formula & symmetry & case & theory & remark & result \\
\hline
Si$_{0.375}$Ge$_{0.5}$Sn$_{0.125}$/SiGe (Ge content 50%) heterojunction on a (001) Ge substrate & - & - & ML-HSE06 + spin-orbit coupling & this method failed a lab check & valence band step from Si$_{0.5}$Ge$_{0.5}$ to Si$_{0.375}$Ge$_{0.5}$Sn$_{0.125}$ 0.19 eV \\
Ba$_{7}$Ir$_{12}$Sb$_{12}$ & R$\bar{3}$m & Sb_Ir–Ir_Sb double antisite, charge: 0 & ML-r2SCAN & - & E$_{f}$ (close antisite pair) 2.16 eV \\
F-43m YNiBi(110) on R-3m CdCl2(0001), fit 2 & - & - & ML-r2SCAN+rVV10 & this method failed a lab check & work of separation per unit area 0.43 J m-2 \\
TiTa$_{2}$B$_{2}$ & Immm & (103)-oriented surface & ML-PBEsol & - & work function Φ 4.44 eV \\
AlSbO$_{3}$ & R$\bar{3}$ & - & ML-PBE0 & - & predicted band-gap energy 4.85 eV \\
MnAlZr$_{2}$O$_{5}$N & P$\bar{1}$ & - & ML-HSE06 & - & ε$_{∞}$ 4.70 \\
BaMgSe$_{2}$ & R$\bar{3}$m & (10$\bar{1}$4)-oriented surface & ML-RPBE & - & E$_{ads}$(H) from RPBE 1.53 eV \\
Cu(111) on top of La$_{2}$O$_{3}$(0001) & - & - & ML-r2SCAN+rVV10 with HSE06 band edges & - & n-type SBH 2.28 eV \\
Rh (rhodium) & Fm$\bar{3}$m & dilute Bi dopant & ML-r2SCAN & - & solution enthalpy referenced to the pure solute element 0.99 eV \\
Y$_{2}$MnAuC & P4/mmm & (101)-oriented surface & ML-r2SCAN & - & work function Φ 3.06 eV \\
Ba$_{4}$HgO$_{4}$ & I4mm & (110)-oriented surface & ML-r2SCAN & - & E$_{surf}$ 0.39 J m-2 \\
SiS$_{2}$ (silicon disulfide) & P4$_{2}$/nmc & substitutional phosphorus impurity at the sulfur site (P$_{\mathrm{S}}$) & an ML model of the study of a defect (r2SCAN+rVV10, against HSE06's band edges) & further charges may be stable & formation energy of the defect with the Fermi level at mid-gap, under growth conditions that favour it 1.08 eV \\
4H-SiC(0001) contacted by Li & - & - & ML-r2SCAN & - & energy per unit interface area 1.21 J m-2 \\
Ru$_{2}$AgZn$_{9}$ & P4/mmm & - & ML-r2SCAN & - & formation enthalpy -0.10 eV per atom \\
TaNb$_{6}$Al & R$\bar{3}$m & - & ML-r2SCAN & - & bulk resistivity at room temperature 47 μΩ·cm \\
amorphous Sc37Sr27As19Ta17 oxide & - & - & ML-r2SCAN & a learned potential made the glass & E$_{form}$ -3.11 eV per atom \\
C$_{18}$H$_{24}$Au$_{2}$Cl$_{2}$N$_{8}$P$_{2}$ & P$\bar{1}$ & - & ML-HSE06 & - & predicted band-gap energy 4.08 eV \\
AgMg(110) on LaGaO3(010) (orthorhombic perovskite structure) & - & - & ML-r2SCAN+rVV10 & this method failed a lab check & interface separation energy 2.26 J m-2 \\
AgVS$_{2}$ & P6$_{3}$/mmc & - & ML-r2SCAN & - & predicted band-gap energy 0.13 eV \\
a-Al$_{2}$O$_{3}$–Ni$_{3}$Cd interface & - & - & ML-r2SCAN & a learned potential made the glass & unrelaxed interfacial separation energy per unit area 0.86 J m-2 \\
Ti$_{3}$C$_{2}$Cl$_{2}$–1L InSe interface & - & - & ML-r2SCAN+rVV10 with HSE06 band edges & this method failed a lab check & n-type SBH 0.56 eV \\
RbLuS$_{2}$(0001) (R$\bar{3}$m) covered by La$_{2}$O$_{3}$(0001) (P$\bar{3}$m1) & - & - & ML-r2SCAN+rVV10 with HSE06 band edges & - & valence band step from RbLuS$_{2}$ to La$_{2}$O$_{3}$ -3.96 eV \\
a-SiO$_{2}$/a-HfO$_{2}$ (oxide layer: 75% Mg + 25% Zr) & - & - & ML-r2SCAN & a learned potential made the glass; this method failed a lab check; the HfO2 is largely crystalline & V$_{t}$ shift -0.279 V \\
Sc$_{2}$TeO$_{6}$ (scandium tellurate) & P321 & - & ML-GW (G0W0@r2SCAN) & - & predicted band-gap energy 5.80 eV \\
La(IO3)3 & P21/c & - & ML-r2SCAN & - & electron effective mass 2.8 m_0 \\
Se-doped Cu at 650 K & - & - & ML-r2SCAN & - & intergranular segregation free energy -0.81 eV \\
CaPo & F-43m & La on Ca's site, in the growth that favours it most & ML-r2SCAN+rVV10 with HSE06 band edges & further charges may be stable & E$_{form}$ (E$_{F}$ at midgap) 0.43 eV \\
KInP$_{2}$ & P2$_{1}$ & - & ML-r2SCAN+rVV10 & - & bulk modulus K 33.1 GPa \\
a-HfSiO$_{4}$–crystalline Mo$_{3}$WC$_{4}$ interface & - & - & ML-r2SCAN & a learned potential made the glass; this method failed a lab check & effective metal work function 4.58 eV \\
LiLu$_{2}$CuSe$_{4}$ & Pm & - & ML-r2SCAN+rVV10 & - & electron effective mass 0.55 m_0 \\
Ho$_{2}$Cu$_{2}$In & Imm2 & (011)-oriented surface & ML-r2SCAN & - & work function Φ 3.39 eV \\
Ir$_{3}$Ge$_{7}$(100) (Im$\bar{3}$m)/SrTiO$_{3}$(110) (Pm$\bar{3}$m) & - & - & ML-r2SCAN+rVV10 & this method failed a lab check & work of separation per unit area 1.10 J m-2 \\